All values below are estimates from a machine-learned model of what the named method would give, not calculations or measurements. Some random noise has been added.

Checked the ML-predicted HSE06 binding energy of the complex (positive if bound) for neutral pair from neutral constituents for S on O's site next to interstitial Pt in α-Al2O3 (R-3c) and got 0.82 eV.
For boron-site iron adjacent to chlorine at an interstitial site (Fe_B–Cl_i) in boron nitride (F-43m), the pair binding energy (neutral defects, positive = bound) expected from ML-predicted HSE06 is 1.84 eV.
Going by ML-predicted HSE06, the binding energy (positive if they attract) (between neutral defects) for a Cd atom occupying a B lattice site neighboring an interstitial Sc atom (Cd_B–Scᵢ) in cubic BAs (F4̄3m) should be 1.7 eV.
Estimated binding energy (positive if they attract) (between neutral defects) for the Vac_W–Bi_W pair in tungstenite (WS₂) (#194) (ML-predicted HSE06): 0.78 eV.
The value we adopt for the ML-predicted HSE06 pairing energy (positive if bound) for neutral pair from neutral constituents of a pair made of a vacant Zr site and Zr-site Sr in ordered Hf0.5Zr0.5O2 (Pc, alloy in an ordered configuration) is -0.8 eV.
The ML-predicted HSE06 number for the binding energy of the complex (positive if bound) for neutral pair from neutral constituents of the (Co_{i}–C_{O}) defect complex in tetragonal strontium titanate is 3.4 eV.
For reference, the ML-predicted HSE06 defect binding energy (pair and separate parts all uncharged, positive means bound) for a single W adatom immediately neighbouring a single Nb adatom in single-layer WSe2 is about 0.56 eV.
In the case of H substituting for S in the first coordination shell of Cd occupying one W site in single-layer WS2, the neutral binding energy (referenced to the two isolated neutral defects, positive if pairing is favoured) from ML-predicted HSE06 is 1.6 eV.
For the complex binding energy (neutral defects, positive if bound) for Si on La's site next to interstitial O in rhombohedral LaAlO3 (R-3c), the ML-predicted HSE06 value is 6.13 eV.
For the vanadium-on-Te substitution in the first coordination shell of Ru substituting for Te in single-layer MoTe2, the pair binding strength (energy by which the neutral pair lies below its separate neutral constituents) expected from ML-predicted HSE06 is 1.01 eV.
The binding energy Eb (neutral defects, energy cost of separating the pair) obtained with ML-predicted HSE06 for the Sb_O–Li_i pair in fluorite ceria is 2.0 eV.
If you need the pairing energy (neutral pair from neutral constituents, > 0 is attractive) for an As_Cd-Al_i pair in CdTe (cadmium telluride), ML-predicted HSE06 gives 1.7 eV.
If you need the binding energy of the complex (neutral pair from neutral constituents, isolated defects minus complex) for the vacancy–Mo complex (V_O–Mo_i) in o-HfO2 (#29), ML-predicted HSE06 gives about 1.46 eV.
Applied to the Mo–As complex (Mo$_\text{i}$–As$_\text{Ga}$) in alpha-gallium nitride, ML-predicted HSE06 gives the binding energy (positive if they attract) (between neutral defects) as about 1.9 eV.
